According to ML-PBEsol with spin–orbit coupling, PmSe [Fm-3m] has a resistivity ρ at 300 K of 24.3 micro-ohm cm.
At the ML-r2SCAN level, Er3Tl9V4CO3 [#63] shows a resistivity ρ at 300 K of 68 micro-ohm cm.
According to ML-r2SCAN, ScAgSn [#186] has a resistivity ρ at 300 K of 33.5 micro-ohm cm.
According to ML-r2SCAN, AuSi [#221] has a resistivity ρ at 300 K of 23.5 micro-ohm cm.
At the ML-r2SCAN level, Ti3W2CCu3 [#47] shows a resistivity ρ at 300 K of 45.5 micro-ohm cm.
According to ML-r2SCAN, Si3Pt2AuC2S3N [#65] has a resistivity ρ at 300 K of 28.2 micro-ohm cm.
At the ML-r2SCAN level, Al3Ni6Te2Pt12Se4 [#162] shows a resistivity ρ at 300 K of 40.3 micro-ohm cm.
At the ML-r2SCAN level, Y12InS2N3 [#74] shows a resistivity ρ at 300 K of 121 micro-ohm cm.
According to ML-r2SCAN, BaTa2Ti8GaGe7 [#100] has a resistivity ρ at 300 K of 50 micro-ohm cm.
At the ML-r2SCAN level, Hf3LiTe [#187] shows a resistivity ρ at 300 K of 60 micro-ohm cm.
At the ML-PBEsol with spin–orbit coupling level, InO [#225] shows a resistivity ρ at 300 K of 17.7 micro-ohm cm.
According to ML-r2SCAN, Ti3TlN [Cmcm] has a resistivity ρ at 300 K of 41.2 micro-ohm cm.
According to ML-r2SCAN, Ca7V2Si21Ni10Pd [#99] has a resistivity ρ at 300 K of 37.6 micro-ohm cm.
According to ML-r2SCAN, HfNiRhSi3 [#139] has a resistivity ρ at 300 K of 41.8 micro-ohm cm.
At the ML-r2SCAN level, Ti3Mo3Ge2Ga [#189] shows a resistivity ρ at 300 K of 118 micro-ohm cm.
At the ML-r2SCAN level, Hf6Mn10V3Fe2Rh [#83] shows a resistivity ρ at 300 K of 47 micro-ohm cm.